ML estimates (not simulated directly).

Task: estimate the ML-r²SCAN result for YCuCr2O8 [Pna21].
Answer: integrated intensity of the strongest infrared absorption band 2791 km/mol

Q: What does ML-r²SCAN give for Li2P2S6 [P21/m]?
A: The integrated intensity of the strongest infrared absorption band is 748 km/mol.